Machine-learning estimates, not calculations

crystal & theory & remark & work of separation W$_{sep}$ [J m-2] \\
\hline
cubic RuAl (110)/cubic ScAl$_{3}$ (110) interface & ML-r²SCAN+rVV10 & - & 4.07 \\
orthorhombic HfSi (110)/tetragonal AgAlS$_{2}$ (110) interface & ML-r²SCAN+rVV10 & this method failed a lab check: work of separation & 1.45 \\
Fd-3m YIr2(111) on R-3m MgB9N(0001) & ML-r²SCAN+rVV10 & this method failed a lab check: work of separation & 4.17 \\
film of Pt (001) on olivine-type BeAl$_{2}$O$_{4}$ (100) & ML-r²SCAN+rVV10 & this method failed a lab check: a work of adhesion's change between two substrates & 1.85 \\
cubic Ta (110)/hexagonal TaGe$_{2}$ (10-10) interface & ML-r²SCAN+rVV10 & - & 3.76 \\
tetragonal Sn (100)/orthorhombic Sr$_{3}$Sn$_{2}$O$_{7}$ (100) interface & ML-r²SCAN+rVV10 & this method failed a lab check: work of separation & 0.67 \\
triclinic Ca$_{2}$V$_{2}$O$_{7}$ (001)/rhombohedral NaHF$_{2}$ (01-12) interface & ML-r²SCAN+rVV10 & - & 0.65 \\
film of Ce (111) on X2 oxyorthosilicate-type Y$_{2}$SiO$_{5}$ (001) & ML-r²SCAN+rVV10 & this method failed a lab check: a work of adhesion's change between two substrates & 1.55 \\
tetragonal In (001)/monoclinic Sc$_{2}$Si$_{2}$O$_{7}$ (110) interface & ML-r²SCAN+rVV10 & this method failed a lab check: work of separation & 0.37 \\
cubic ScSe (100)/cubic Co$_{2}$FeAl (100) interface & ML-r²SCAN+rVV10 & - & 2.76 \\
hexagonal Sc$_{5}$Ge$_{3}$ (10-10)/tetragonal InGaP$_{2}$ (112) [zincblende (110)] interface & ML-r²SCAN+rVV10 & this method failed a lab check: work of separation & 2.23 \\
hexagonal YCu$_{5}$ (11-21)/tetragonal HfH$_{2}$ (101) interface & ML-r²SCAN+rVV10 & - & 2.3 \\
Pm-3m NiAl(110) on Imm2 Cu2SnTe3(010) & ML-r²SCAN+rVV10 & - & 1.25 \\
hexagonal Ti$_{2}$AlN (0001)/hexagonal NbGe$_{2}$ (10-11) interface & ML-r²SCAN+rVV10 & - & 4.01 \\
cubic HfMo$_{2}$ (111)/cubic PaN (100) interface & ML-r²SCAN+rVV10 & - & 3.28 \\
hexagonal NbGe$_{2}$ (10-10)/rhombohedral RbNdS$_{2}$ (10-11) interface & ML-r²SCAN+rVV10 & this method failed a lab check: work of separation & 0.83 \\
cubic TmTl (111)/tetragonal Mo$_{2}$B (101) interface & ML-r²SCAN+rVV10 & - & 2.99 \\
orthorhombic Ag$_{2}$SeO$_{4}$ (001)/rhombohedral Tl$_{2}$O (0001) interface & ML-r²SCAN+rVV10 & - & 0.57 \\
orthorhombic NiB (111)/cubic CaF$_{2}$ (110) interface & ML-r²SCAN+rVV10 & this method failed a lab check: work of separation & 0.49 \\
P-62m TaN(10-10) on Pm-3m LaPd3(100) & ML-r²SCAN+rVV10 & - & 3.42 \\
cubic Ag (110)/tetragonal ZnGa$_{2}$Te$_{4}$ (100) interface & ML-r²SCAN+rVV10 & this method failed a lab check: work of separation & 0.91 \\
tetragonal Sr$_{2}$Nb$_{5}$O$_{9}$ (001)/orthorhombic TaB (111) interface & ML-r²SCAN+rVV10 & - & 1.84 \\
rhombohedral TlBiTe$_{2}$ (0001)/rhombohedral InSe (0001) interface & ML-r²SCAN+rVV10 & - & 0.2 \\
tetragonal OsAl$_{2}$ (110)/orthorhombic La$_{4}$O$_{4}$Se$_{3}$ (100) interface & ML-r²SCAN+rVV10 & - & 1 \\
film of Ba (110) on Si$_{3}$N$_{4}$ (10−10) (α-silicon nitride type) & ML-r²SCAN+rVV10 & this method failed its lab check & 2.5 \\
cubic SrO (100)/tetragonal Cu$_{2}$ZnSnS$_{4}$ (001) interface & ML-r²SCAN+rVV10 & - & 1.23 \\
cubic Nb$_{3}$Te (110)/rhombohedral B$_{6}$O (01-12) interface & ML-r²SCAN+rVV10 & this method failed a lab check: work of separation & 4.1 \\
cubic TbMg (100)/cubic ScAl$_{3}$ (100) interface & ML-r²SCAN+rVV10 & - & 2.36 \\
cubic ScAl$_{3}$ (100)/cubic PbS (100) interface & ML-r²SCAN+rVV10 & this method failed a lab check: work of separation & 1.67 \\
orthorhombic TiGe$_{2}$ (010)/orthorhombic SrSn (010) interface & ML-r²SCAN+rVV10 & - & 0.99 \\
cubic RbCaF$_{3}$ (110)/cubic K$_{2}$S (110) interface & ML-r²SCAN+rVV10 & - & 0.5 \\
tetragonal Y$_{2}$BiO$_{2}$ (001)/cubic HgF$_{2}$ (100) interface & ML-r²SCAN+rVV10 & this method failed a lab check: work of separation & 3.88 \\